Machine-learning estimates, not calculations

Calculations on the Hᵢ–W_{Hf} center in o-hafnia (Pca2₁, No. 29) with ML-HSE06 yield a pairing energy (Fermi level at the host's own trapped hole's level, positive if bound) of -0.07 eV. With estimated HSE06, we obtain for Sn on Al's site next to interstitial Cu in alpha-Al2O3 (R-3c) a pairing energy ((Sn_{Al}-Cuᵢ)⁰ formed from Sn_{Al}⁻¹ + Cuᵢ⁺¹, positive if bound) of 1.14 eV. With ML-estimated r2SCAN, we obtain for diffusion of the Sb_{Ge}-V_{Ge} complex in rutile germania (triply negative) a migration barrier of 3.19 eV. With surrogate HSE06, we obtain for Re on C's site next to interstitial Mn in 4H-SiC (P63mc) (remark: shallow levels aren't counted) an ε(+3/+2) − Ev of 0.91 eV.